Machine-learning estimates, not calculations

{"compound": "α-Al2O3", "system": "one B atom in place of a host Al atom with an extra Al atom between lattice sites as its nearest neighbour", "method": "estimated HSE06", "reaction energy gain for B_Al(0) + Al_i(+1) → B_Al–Al_i(+1) [eV]": 3.5}
{"compound": "Ge", "space_group": "Fd-3m", "system": "interstitial Au atoms carrying total charge -1, diamond-cubic", "method": "ML-r2SCAN", "migration barrier [eV]": 0.53}
{"compound": "zircon, ZrSiO4", "system": "W_Si substitutional defect directly beside W at a site normally held by Zr", "method": "ML-predicted HSE06", "remark": "shallow levels aren't counted", "position of the +3/+2 level above the VBM [eV]": 2.82}
{"compound": "diamond cubic Si", "space_group": "Fd-3m", "system": "Pt on Si's site next to interstitial Co", "method": "ML-predicted HSE06", "remark": "shallow levels aren't counted", "+1/0 transition level relative to the CBM (downward) [eV]": 0.66}